Approximate values from a learned model:

| compound | symmetry | system | functional | remark | result |
|---|---|---|---|---|---|
| a-Ge<sub>0.6</sub>Pr<sub>0.4</sub>O<sub>1.31</sub>N<sub>0.33</sub> in contact with GaN | - | - | ML-r2SCAN with hybrid band edges | a learned potential made the glass; this method failed a lab check; 4f levels left out | conduction-band offset ΔE<sub>c</sub> (insulator relative to the semiconductor) 1.18 eV |
| Li<sub>3</sub>Nb<sub>5</sub>Cu<sub>10</sub>Rh<sub>2</sub>Se<sub>8</sub>S<sub>12</sub> | P-1, #2 | copper–lithium anti-site defect pair, charge: 0 | ML-r2SCAN+rVV10 | - | energy required to interchange two atoms on nearby lattice sites 0.22 eV |
| ZnCr<sub>2</sub>GeO<sub>6</sub> | R3, #146 | - | ML-r2SCAN+U | - | bulk modulus 220 GPa |
| CuAu(101)–La-terminated La<sub>2</sub>SiO<sub>5</sub>(010) interface | - | - | ML-r2SCAN+rVV10 with HSE06 band edges | - | electron Schottky barrier 2.86 eV |
| PdSi/InAs(110) interface | - | - | ML-r2SCAN | - | interfacial energy σ 0.64 J/m² |
| melt-quenched amorphous (La<sub>2</sub>O<sub>3</sub>)<sub>0.389</sub>(MgO)<sub>0.611</sub> | - | - | ML-r2SCAN | a learned potential made the glass | ε(0) 21.0 |
| CaFe2O4-type strontium yttrate | - | H at an interstitial site | ML-r2SCAN+rVV10 with HSE06 band edges | further charges may be stable | (+1/0) CTL above the VBM 3.89 eV |
| Hg<sub>x</sub>Zn<sub>1−x</sub>Se (x = 0.25)/In<sub>0.3125</sub>Al<sub>0.6875</sub>As<sub>0.875</sub>P<sub>0.125</sub>, coherently strained to (001)-oriented GaAs<sub>0.625</sub>P<sub>0.375</sub> | - | - | ML-HSE06 + SOC | this method failed a lab check | band offset CBM(second layer) − CBM(first layer) 0.52 eV |